Values estimated by a neural network for possibly hypothetical materials:

ML-r2SCAN+rVV10 and r2SCAN predicts that LaCdAsTe (space group R3m, #160) has a strongest infrared line of 146 cm-1.

ML-r2SCAN+U and HSE06 gives KRbFe2F6 (space group P1) a strongest infrared line of 382 cm-1.

ML-r²SCAN gives WTl₂O₆ (space group Pmn2₁, #31) a strongest infrared line of 527 cm-1.

ML-r2SCAN+rVV10 and r2SCAN gives BiSbS3 (space group Pnma) a strongest infrared line of 91 cm-1.

ML-r²SCAN predicts that Dy₂O₆Mo (space group C2/c, #15) has a strongest infrared line of 691 cm-1.

ML-r2SCAN+U predicts that ZnNa₂O₂ (space group Immm, #71) has a strongest infrared line of 418 cm-1.

ML-r2SCAN+U+rVV10 and HSE06 gives VB₂F₈ (space group C2/m, #12) a strongest infrared line of 1020 cm-1.

ML-r²SCAN predicts that NaSbF₆ (space group Ia3̄, #206) has a strongest infrared line of 612 cm-1.

ML-r²SCAN predicts that Al₂Mg₂CaN₄ (space group Cm, #8) has a strongest infrared line of 609 cm-1.

ML-r²SCAN gives ZnSbO₃ (space group C2/m, #12) a strongest infrared line of 422 cm-1.

ML-r²SCAN gives BiMg₂SbO₆ (space group R3, #146) a strongest infrared line of 418 cm-1.

ML-r2SCAN+rVV10 and r2SCAN predicts that RbCu3Se2 (space group P-3m1) has a strongest infrared line of 243 cm-1.

ML-r2SCAN+U and HSE06 gives TlMnC₃N₃ (space group Fm3̄m, #225) a strongest infrared line of 2281 cm-1.

ML-r2SCAN+U and HSE06 gives CoHgZnF₆ (space group P3̄1c, #163) a strongest infrared line of 334 cm-1.

ML-r²SCAN gives GaBaI₅ (space group P2₁, #4) a strongest infrared line of 197 cm-1.

ML-r2SCAN+rVV10 and r2SCAN predicts that SnAt4Cl2F (space group P21/c) has a strongest infrared line of 330 cm-1.

ML-r2SCAN+rVV10 and r2SCAN predicts that BiAgGeO₄ (space group Imma, #74) has a strongest infrared line of 311 cm-1.

ML-r²SCAN gives MgCa2WN4 (space group Pbca) a strongest infrared line of 790 cm-1.

ML-r2SCAN+U and HSE06 gives CuV₄CaN₆O₂₄ (space group P4bm, #100) a strongest infrared line of 1319 cm-1.

ML-r2SCAN+rVV10 and r2SCAN predicts that Sr9Al2GaAs9 (space group Pm) has a strongest infrared line of 268 cm-1.

ML-r2SCAN+rVV10 and r2SCAN predicts that Ba2Na2SrCu2PbS6 (space group P21/m) has a strongest infrared line of 183 cm-1.

ML-r2SCAN and PBEsol gives CuLa₂FrS₄ (space group Cmcm, #63) a strongest infrared line of 177 cm-1.

ML-r²SCAN predicts that V₂ScAcO₈ (space group I4̄m2, #119) has a strongest infrared line of 768 cm-1.

ML-r²SCAN gives Zr₁₆AlY₁₅O₅₆ (space group R3̄m, #166) a strongest infrared line of 341 cm-1.